Calculated results with some random noise added

According to approximate HSE06, germanium at a gallium site beside iron in place of one gallium atom in beta-Ga2O3 has an energy gain upon Fe_Ga(+1) + Ge_Ga(+1) → Fe_Ga–Ge_Ga(+2) of -0.84 eV. At the approximate HSE06 level, F at an O site paired with a Zr_Hf substitution in monoclinic HfO2 shows an equilibrium binding energy at mid-gap of 0.19 eV. According to approximate HSE06, a nearest-neighbor pair of a F_i interstitial and a Be_Ga substitution in wurtzite GaN (remark: Be_Ga–F_i can rearrange into a lower defect; F_i can rearrange into a lower defect) has a fixed-charge binding energy for Be_Ga(-1) + F_i(+1) → Be_Ga–F_i(0) of 1.69 eV. At the approximate HSE06 level, a C atom occupying an Al site next to Ge in place of one Al atom in alpha-Al2O3 in R-3c (remark: C_Al–Ge_Al(-2) has rearranged away from the named sites; the host may rearrange around C_Al–Ge_Al(-2)) shows a binding energy (positive if they attract) (C_Al(-1) + Ge_Al(-1) → C_Al–Ge_Al(-2)) of 2.03 eV. At the approximate HSE06 level, a H_i interstitial beside a vacant Si site in silicon shows a fixed-charge binding energy (q = 0) of 2.26 eV.